Surrogate-model predictions

{"formula": "Fm-3m TiN(100) on top of Fm-3m Au(110)", "xc": "ML-estimated r2SCAN+rVV10", "work of separation per unit area [J m-2]": 1.57}
{"formula": "Cmc2_1 Gd3GaO6(110) on top of Cmcm YBO3(100)", "xc": "ML-estimated r2SCAN+rVV10", "work of separation per unit area [J m-2]": 1.65}
{"formula": "R-3c LaCuO3(10-14) on R-3 BiI3(01-12)", "xc": "ML-estimated r2SCAN+rVV10", "remark": "this method failed a lab check: work of separation", "work of separation per unit area [J m-2]": 0.4}
{"formula": "I-4 Ni3P(110) on top of P4/mmm Sr2Nb5O9(001)", "xc": "ML-estimated r2SCAN+rVV10", "work of separation per unit area [J m-2]": 1.48}
{"formula": "Im-3m Cr(100) on top of Fdd2 Ba3P4(100)", "xc": "ML-estimated r2SCAN+rVV10", "remark": "this method failed a lab check: work of separation", "work of separation per unit area [J m-2]": 2.22}
{"formula": "Pm-3m HoHg(110) on top of R-3c NaNO3(11-20)", "xc": "ML-estimated r2SCAN+rVV10", "remark": "this method failed a lab check: work of separation", "work of separation per unit area [J m-2]": 1.76}
{"formula": "R-3m Pt2Te3(0001) on top of Pnma LaYO3(110)", "xc": "ML-estimated r2SCAN+rVV10", "remark": "this method failed a lab check: work of separation", "work of separation per unit area [J m-2]": 0.37}
{"formula": "Pm-3m MgAg(110) on Ibam Ti6Ge5(011)", "xc": "ML-estimated r2SCAN+rVV10", "work of separation per unit area [J m-2]": 1.91}
{"formula": "Fd-3m YIr2(110) on top of P6_3/mcm Ti5Si3(10-10)", "xc": "ML-estimated r2SCAN+rVV10", "work of separation per unit area [J m-2]": 5.9}
{"formula": "P42/mmc PtS(101) on R-3c TeO3(11-20)", "xc": "ML-estimated r2SCAN+rVV10", "work of separation per unit area [J m-2]": 1.5}
{"formula": "Fm-3m SrS(100) on top of F-43m AgI(100)", "xc": "ML-estimated r2SCAN+rVV10", "work of separation per unit area [J m-2]": 0.52}
{"formula": "P4/mmm CoPt(001) on top of Cmcm YGe(001)", "xc": "ML-estimated r2SCAN+rVV10", "work of separation per unit area [J m-2]": 3.32}
{"formula": "Pm-3m TmTl(100) on top of Im-3m Cr(111)", "xc": "ML-estimated r2SCAN+rVV10", "work of separation per unit area [J m-2]": 3}
{"formula": "P6_3/mmc Nd(0001) on top of R-3m RbLaO2(0001)", "xc": "ML-estimated r2SCAN+rVV10", "remark": "this method failed a lab check: work of separation", "work of separation per unit area [J m-2]": 0.26}
{"formula": "Cmcm Hf3AlN(001) on top of P6_3/mmc Pt2B(0001)", "xc": "ML-estimated r2SCAN+rVV10", "work of separation per unit area [J m-2]": 4.52}
{"formula": "P6_3/mmc Ti2AlC(0001) on top of P6_3/mmc Ru(10-10)", "xc": "ML-estimated r2SCAN+rVV10", "work of separation per unit area [J m-2]": 5.8}
{"formula": "Pm-3m LaZn(110) on top of P4/mbm Nb3Si2(100)", "xc": "ML-estimated r2SCAN+rVV10", "work of separation per unit area [J m-2]": 2.85}
{"formula": "F-43m CdSe(110) on top of P4_2/nmc ZrO2(100)", "xc": "ML-estimated r2SCAN+rVV10", "work of separation per unit area [J m-2]": 0.71}
{"formula": "I4/mmm TiAl3(112) on top of Cmcm BaPdS2(010)", "xc": "ML-estimated r2SCAN+rVV10", "remark": "this method failed a lab check: work of separation", "work of separation per unit area [J m-2]": 1.17}
{"formula": "Cmcm HfGe2(021) on top of Pcca BiGaO3(010)", "xc": "ML-estimated r2SCAN+rVV10", "remark": "this method failed a lab check: work of separation", "work of separation per unit area [J m-2]": 0.39}
{"formula": "Im-3m Cr(100) on top of P4/nmm Ta2Se(001)", "xc": "ML-estimated r2SCAN+rVV10", "work of separation per unit area [J m-2]": 1.22}
{"formula": "I4/mmm WSi2(101) on Fm-3m PtSn2(111)", "xc": "ML-estimated r2SCAN+rVV10", "work of separation per unit area [J m-2]": 1.44}
{"formula": "P-6m2 WC(10-10) on top of P4_2/mnm MgF2(110)", "xc": "ML-estimated r2SCAN+rVV10", "remark": "this method failed a lab check: work of separation", "work of separation per unit area [J m-2]": 0.58}
{"formula": "P4/mmm TiAl(101) on top of R-3 CaPtF6(01-12)", "xc": "ML-estimated r2SCAN+rVV10", "remark": "this method failed a lab check: work of separation", "work of separation per unit area [J m-2]": 3.91}